Surrogate-model predictions

estimated HSE06 gives the 1NN complex of Bi substituting for C with H at an interstitial site in 3C-SiC (F-43m) (remark: shallow levels aren't counted) a transition level for +2/0 relative to the VBM of 1.22 eV.
ML-estimated HSE06 predicts that F on the N site paired with a Be_i interstitial in wurtzite GaN (P63mc) (remark: shallow levels aren't counted) has a ε(+4/+2) above the valence band maximum of 1.43 eV.
estimated HSE06 gives the first-neighbour pair formed by the Ga-on-Zr substitution and Si at a site normally held by O in monoclinic ZrO2 (remark: shallow levels aren't counted) an energy of the -1/-2 transition above the valence band top of 3.59 eV.
surrogate HSE06 predicts that the first-neighbour pair formed by a single C interstitial and Sc occupying one Al site in wurtzite AlN (P63mc) (remark: shallow levels aren't counted) has a -1/-2 thermodynamic level (from VBM) of 3.81 eV.
surrogate HSE06 gives a complex of a Fe_La substitution and tantalum at an aluminum site in rhombohedral LaAlO3 (R-3c) (remark: shallow levels aren't counted) a transition level above valence band (+1/0) of 4.4 eV.
ML-estimated HSE06 predicts that substitutional Ca on the Hf sublattice paired with a Mn interstitial in baddeleyite-type HfO2 (remark: shallow levels aren't counted) has a location of ε(0/-1) above the valence band edge of 3.3 eV.
ML-predicted HSE06 gives Y on Zr's site next to interstitial F in zircon, ZrSiO4 (remark: shallow levels aren't counted) a 0/-1 level, VBM-referenced of 1.08 eV.
ML-HSE06 predicts that the Be-on-Hf substitution paired with Ge at a site normally held by Si at nearest-neighbour distance in hafnon (HfSiO4) (remark: shallow levels aren't counted) has a transition level above valence band (-2/-4) of 6.49 eV.
surrogate HSE06 gives an extra F atom between lattice sites in the first coordination shell of the K_i defect in cubic BN (remark: shallow levels aren't counted) a location of ε(+1/0) above the valence band edge of 0.72 eV.
surrogate HSE06 gives Ca replacing a Mo atom paired with Ta substituting for Mo in 2H-MoS2 (P63/mmc) (remark: shallow levels aren't counted) a -1/-2 ionization level above the VBM of 0.72 eV.
ML-predicted HSE06 gives Ag substituting for Si adjacent to P on the Si sublattice in α-quartz SiO2 (remark: shallow levels aren't counted) a thermodynamic charge transition level (0/-1) from the valence band of 2.48 eV.
ML-estimated HSE06 predicts that a complex of Cd substituting for Ge and Zr in place of one Ge atom in hexagonal GeO2 (remark: shallow levels aren't counted) has a -1/-2 level, VBM-referenced of 2.79 eV.
ML-predicted HSE06 gives substitutional Nb on the W site and a single O interstitial side by side in 2H-WSe2 (remark: shallow levels aren't counted) a ε(0/-1) referenced to the valence band edge of 0.17 eV.
estimated HSE06 predicts that Ti on the In sublattice as a nearest neighbour of O occupying one In site in InGaZnO4 (P2/m) (an ordered alloy) (remark: shallow levels aren't counted) has a transition level above valence band (+2/+1) of 1.6 eV.
estimated HSE06 gives the nearest-neighbour configuration of an interstitial Ga atom and Mo at a site normally held by Ga in monoclinic Ga2O3 (remark: shallow levels aren't counted) a transition level above valence band (+1/-1) of 4.15 eV.
ML-predicted HSE06 gives a missing Be atom beside Br at an O site in wurtzite BeO (P63mc) (remark: shallow levels aren't counted) a ε(+1/0) above the valence band maximum of 2.19 eV.